Au(111) on TiO2-ended SrTiO3(001) (cubic perovskite structure) was studied in ML-r2SCAN+rVV10 (remark: this method failed a lab check), where its interface separation energy equals 0.8 J m-2. Within ML-r2SCAN+rVV10, a CoAl(110)/Ti$_{2}$N(111) stack (remark: this method failed a lab check) is found to have an interface separation energy of 3.1 J m-2. an Al$_{3}$Sc(111)/IrO$_{2}$(100) stack was studied in ML-r2SCAN+rVV10 (remark: this method failed a lab check), where its interface separation energy equals 4.8 J m-2. RuAl(110) on V-ended SrVO3(001) (cubic perovskite structure) was studied in ML-r2SCAN+rVV10 (remark: this method failed a lab check), where its interface separation energy equals 2.2 J m-2. CuAu(101) on V-ended VB2(0001) (aluminium diboride structure) was studied in ML-r2SCAN+rVV10 (remark: this method failed a lab check), where its interface separation energy equals 4.1 J m-2. a NiAl(110)/rutile-type TiO$_{2}$(100) stack was studied in ML-r2SCAN+rVV10 (remark: this method failed a lab check), where its interface separation energy equals 0.8 J m-2. Within ML-r2SCAN+rVV10, a Pt(001)/W$_{2}$B(101) stack (remark: this method failed a lab check) is found to have an interface separation energy of 5.5 J m-2. Within ML-r2SCAN+rVV10, an AgMg(110)/Sb$_{2}$O$_{3}$(100) stack (remark: this method failed a lab check) is found to have an interface separation energy of 0.3 J m-2. a Sr(111)/layered boron nitride-type BN(0001) stack was studied in ML-r2SCAN+rVV10 (remark: this method failed a lab check), where its interface separation energy equals 0.3 J m-2. Within ML-r2SCAN+rVV10, a Ta(110)/B-ended TiB$_{2}$(0001) stack (remark: this method failed a lab check) is found to have an interface separation energy of 6.6 J m-2. a Rh(001)/LiYF$_{4}$(112) stack was studied in ML-r2SCAN+rVV10 (remark: this method failed a lab check), where its interface separation energy equals 0.6 J m-2. a Ru(0001)/TiO2-ended BaTiO$_{3}$(001) stack was studied in ML-r2SCAN+rVV10 (remark: this method failed a lab check), where its interface separation energy equals 2.1 J m-2.